Compound, Method, Result
interface of Zn₀.₁₂₅Cd₀.₈₇₅S₀.₁₂₅Se₀.₈₇₅ with AlSb₀.₃₇₅As₀.₆₂₅ on a (001) InP substrate, ML-HSE06 + spin-orbit coupling, predicted energy gap of Zn₀.₁₂₅Cd₀.₈₇₅S₀.₁₂₅Se₀.₈₇₅ 1.45 eV
interface of Zn₀.₉₃₇₅Cd₀.₀₆₂₅S₀.₆₈₇₅Te₀.₃₁₂₅ with In₀.₃₁₂₅Al₀.₅₆₂₅Ga₀.₁₂₅P on a (001) AlAs substrate, ML-HSE06 + spin-orbit coupling, predicted energy gap of Zn₀.₉₃₇₅Cd₀.₀₆₂₅S₀.₆₈₇₅Te₀.₃₁₂₅ 1.98 eV
interface of AlP₀.₁₂₅As₀.₈₇₅ with InP₀.₃₇₅As₀.₆₂₅ on a (001) In₀.₈₁₂₅Al₀.₁₈₇₅P substrate, ML-HSE06 + spin-orbit coupling, predicted energy gap of AlAs₀.₈₇₅P₀.₁₂₅ 1.72 eV
interface of In₀.₅Al₀.₁₂₅Ga₀.₃₇₅As with AlSb on a (001) InP substrate, ML-HSE06 + spin-orbit coupling, predicted energy gap of In₀.₅Al₀.₁₂₅Ga₀.₃₇₅As 0.81 eV
interface of InAs with In₀.₅Al₀.₅As₀.₅₆₂₅Sb₀.₄₃₇₅ on a (110) GaAs substrate, ML-HSE06 + spin-orbit coupling, predicted energy gap of InAs 0.324 eV
interface of Ga₀.₃₁₂₅In₀.₆₈₇₅As with InP₀.₃₁₂₅As₀.₆₈₇₅ on a (001) Al₀.₂₅Ga₀.₇₅As substrate, ML-HSE06 + spin-orbit coupling, predicted energy gap of In₀.₆₈₇₅Ga₀.₃₁₂₅As 0.513 eV
interface of Hg₀.₀₆₂₅Zn₀.₇₅Cd₀.₁₈₇₅S₀.₇₅Te₀.₂₅ with Mg₀.₅₆₂₅Zn₀.₄₃₇₅S on a (001) GaAs substrate, ML-HSE06 + spin-orbit coupling, predicted energy gap of Hg₀.₀₆₂₅Zn₀.₇₅Cd₀.₁₈₇₅S₀.₇₅Te₀.₂₅ 1.86 eV
interface of In₀.₁₂₅Ga₀.₈₇₅As₀.₁₈₇₅Sb₀.₈₁₂₅ with AlAs on a (001) GaAs substrate, ML-HSE06 + spin-orbit coupling, predicted energy gap of In₀.₁₂₅Ga₀.₈₇₅As₀.₁₈₇₅Sb₀.₈₁₂₅ 0.434 eV
interface of AlSb₀.₅As₀.₅ with Mg₀.₄₃₇₅Hg₀.₅₆₂₅S on a (001) Zn₀.₇₅Cd₀.₂₅Se substrate, ML-HSE06 + spin-orbit coupling, predicted energy gap of AlAs₀.₅Sb₀.₅ 1.41 eV
interface of Ga₀.₆₂₅Al₀.₃₇₅Sb with InAs on a (001) GaSb substrate, ML-HSE06 + spin-orbit coupling, predicted energy gap of Al₀.₃₇₅Ga₀.₆₂₅Sb 1.06 eV
interface of Si₀.₁₈₇₅Ge₀.₆₈₇₅Sn₀.₁₂₅ with Ge₀.₅Si₀.₅ on a (110) Si substrate, ML-HSE06 + spin-orbit coupling, predicted energy gap of Si₀.₁₈₇₅Ge₀.₆₈₇₅Sn₀.₁₂₅ 0.200 eV
interface of GaSb with CdSe on a (001) GaAs substrate, ML-HSE06 + spin-orbit coupling, predicted energy gap of GaSb 0.504 eV
interface of InP₀.₄₃₇₅As₀.₅₆₂₅ with Al₀.₁₂₅In₀.₈₇₅P on a (001) InP substrate, ML-HSE06 + spin-orbit coupling, predicted energy gap of InAs₀.₅₆₂₅P₀.₄₃₇₅ 0.76 eV
interface of Ga₀.₉₃₇₅In₀.₀₆₂₅Sb with Ga₀.₃₇₅In₀.₆₂₅As on a (001) In₀.₈₇₅Al₀.₁₂₅As substrate, ML-HSE06 + spin-orbit coupling, predicted energy gap of In₀.₀₆₂₅Ga₀.₉₃₇₅Sb 0.55 eV
In0.5625Ga0.4375As/In0.9375Al0.0625As0.8125Sb0.1875 on InP(001), ML-HSE06 + spin-orbit coupling, predicted energy gap of In₀.₅₆₂₅Ga₀.₄₃₇₅As 0.60 eV
ZnSe0.875Te0.125/AlAs on GaAs(001), ML-HSE06 + spin-orbit coupling, predicted energy gap of ZnSe₀.₈₇₅Te₀.₁₂₅ 2.06 eV
Si0.96875Sn0.03125/Ge on GaAs(001), ML-HSE06 + spin-orbit coupling, predicted energy gap of Si₀.₉₆₈₇₅Sn₀.₀₃₁₂₅ 0.71 eV
interface of Ga₀.₈₇₅In₀.₁₂₅N with Ga₀.₁₂₅Al₀.₈₇₅N on a (101̄0) ZnO substrate, ML-HSE06 + spin-orbit coupling, predicted energy gap of In₀.₁₂₅Ga₀.₈₇₅N 2.76 eV
interface of Al₀.₆₂₅Ga₀.₃₇₅As₀.₈₁₂₅P₀.₁₈₇₅ with CdS on a (001) GaAs substrate, ML-HSE06 + spin-orbit coupling, predicted energy gap of Al₀.₆₂₅Ga₀.₃₇₅As₀.₈₁₂₅P₀.₁₈₇₅ 1.97 eV
interface of Al₀.₃₇₅In₀.₆₂₅P with Ga₀.₆₂₅In₀.₃₇₅As on a (001) In₀.₀₆₂₅Ga₀.₉₃₇₅As substrate, ML-HSE06 + spin-orbit coupling, predicted energy gap of In₀.₆₂₅Al₀.₃₇₅P 2.24 eV
interface of Mg₀.₁₂₅Cd₀.₁₂₅Zn₀.₇₅O with Ga₀.₈₇₅Al₀.₁₂₅N on a (101̄0) HgO substrate, ML-HSE06 + spin-orbit coupling, predicted energy gap of Mg₀.₁₂₅Cd₀.₁₂₅Zn₀.₇₅O 2.03 eV
InAs/In0.6875Al0.3125As0.5Sb0.5 on AlSb(001), ML-HSE06 + spin-orbit coupling, predicted energy gap of InAs 0.200 eV
Ga0.375Al0.625As0.375Sb0.625/GaSb on GaAs(001), ML-HSE06 + spin-orbit coupling, predicted energy gap of Ga₀.₃₇₅Al₀.₆₂₅As₀.₃₇₅Sb₀.₆₂₅ 1.03 eV
AlP/MgS on Ge(110), ML-HSE06 + spin-orbit coupling, predicted energy gap of AlP 2.00 eV
interface of In₀.₆₂₅Al₀.₀₆₂₅Ga₀.₃₁₂₅As with GaSb on a (110) GaSb substrate, ML-HSE06 + spin-orbit coupling, predicted energy gap of In₀.₆₂₅Al₀.₀₆₂₅Ga₀.₃₁₂₅As 0.260 eV
interface of In₀.₄₃₇₅Ga₀.₅₆₂₅As₀.₉₃₇₅Sb₀.₀₆₂₅ with In₀.₆₈₇₅Al₀.₁₈₇₅Ga₀.₁₂₅P on a (001) InP substrate, ML-HSE06 + spin-orbit coupling, predicted energy gap of In₀.₄₃₇₅Ga₀.₅₆₂₅As₀.₉₃₇₅Sb₀.₀₆₂₅ 0.545 eV
Cd0.4375Mg0.5625S0.9375Se0.0625/In0.75Al0.25P on InP(110), ML-HSE06 + spin-orbit coupling, predicted energy gap of Cd₀.₄₃₇₅Mg₀.₅₆₂₅S₀.₉₃₇₅Se₀.₀₆₂₅ 2.92 eV
interface of Al₀.₆₂₅In₀.₃₇₅N with Ga₀.₈₇₅Al₀.₁₂₅N on a (0001) GaN substrate, ML-HSE06 + spin-orbit coupling, predicted energy gap of In₀.₃₇₅Al₀.₆₂₅N 2.68 eV
In0.3125Al0.6875P/Ge on Ge(110), ML-HSE06 + spin-orbit coupling, predicted energy gap of In₀.₃₁₂₅Al₀.₆₈₇₅P 2.19 eV
interface of In₀.₁₈₇₅Al₀.₃₁₂₅Ga₀.₅P with Ga₀.₉₃₇₅Al₀.₀₆₂₅P on a (001) GaP substrate, ML-HSE06 + spin-orbit coupling, predicted energy gap of In₀.₁₈₇₅Al₀.₃₁₂₅Ga₀.₅P 2.03 eV
interface of InAs with InP₀.₈₇₅As₀.₁₂₅ on a (001) GaAs substrate, ML-HSE06 + spin-orbit coupling, predicted energy gap of InAs 0.343 eV
interface of AlP with Mg₀.₈₇₅Zn₀.₁₂₅S on a (001) Ge substrate, ML-HSE06 + spin-orbit coupling, predicted energy gap of AlP 1.83 eV